According to ML-r²SCAN, hexagonal H6LuNaSr (space group P-6) has a hole eff. mass of 1.89 m_e.
At the ML-r²SCAN level, orthorhombic GeS2TeZn2 (space group Imm2) shows an isotopically pure average lattice thermal conductivity at 300 K (r2SCAN, BTE) of 6.5 W/(m K).
At the ML-r²SCAN level, amorphous Ga28Ag61Te11 (remark: a learned potential made the glass) shows a low-frequency dielectric constant of 20.3.
According to ML-r²SCAN, Ba solute in Cu at 700 K has a GB segregation free energy of -2.29 eV.